Machine-learning estimates, not calculations

estimated r²SCAN gives S migration by the interstitial mechanism in Y2O3 (Ia-3) (bixbyite, charge -2) a migration barrier of 1.72 eV. ML-estimated r²SCAN gives diffusion of zirconium-site ruthenium via zirconium vacancies in rocksalt ZrN (Fm-3m) a migration barrier of 3.72 eV. ML-predicted r²SCAN gives interstitial nitrogen (N_i) diffusion in zincblende GaP (F-43m) (q=-1) a migration barrier of 1.31 eV. ML-estimated HSE06 gives interstitial nitrogen (N_i) diffusion in rutile SnO2 (P4_2/mnm) (q=-1) a migration barrier of 1.69 eV. surrogate HSE06 predicts that interstitial magnesium (Mg_i) diffusion in 4H-SiC (P6_3mc) (q=+2) has a migration barrier of 2.47 eV. surrogate r²SCAN predicts that Hf migration by the interstitial mechanism in WS2 (P63/mmc) (bulk 2H, charge +4) has a migration barrier of 1.49 eV. ML-estimated HSE06 predicts that interstitial carbon (C_i) diffusion in α-quartz GeO2 (P3_121) (q=+2) has a migration barrier of 1.44 eV. estimated HSE06 gives interstitial palladium (Pd_i) diffusion in β-Ga2O3 (C2/m) (q=+2) a migration barrier of 0.89 eV. surrogate r²SCAN predicts that interstitial titanium (Ti_i) diffusion in rocksalt MgO (Fm-3m) (q=+1) has a migration barrier of 1.32 eV. ML-estimated r²SCAN predicts that interstitial niobium (Nb_i) diffusion in wurtzite GaN (P6_3mc) (q=+3) has a migration barrier of 1.63 eV. surrogate r²SCAN gives interstitial zirconium (Zr_i) diffusion in zincblende BAs (F-43m) (q=+1) a migration barrier of 2.84 eV. estimated HSE06 gives interstitial gold (Au_i) diffusion in rhombohedral YOF (R-3m) (q=+1) a migration barrier of 1.31 eV. ML-predicted HSE06 gives interstitial iodine (I_i) diffusion in β-Si3N4 (P6_3/m) (q=+3) a migration barrier of 0.58 eV. ML-r²SCAN gives interstitial manganese (Mn_i) diffusion in tetragonal SnO (P4/nmm) (q=+2) a migration barrier of 0.65 eV. ML-estimated r²SCAN gives diffusion of nitrogen-site calcium via nitrogen vacancies in rocksalt TiN (Fm-3m) a migration barrier of 3.31 eV. surrogate HSE06 predicts that interstitial sulfur (S_i) diffusion in zircon-type HfSiO4 (I4_1/amd) (q=0) has a migration barrier of 0.54 eV.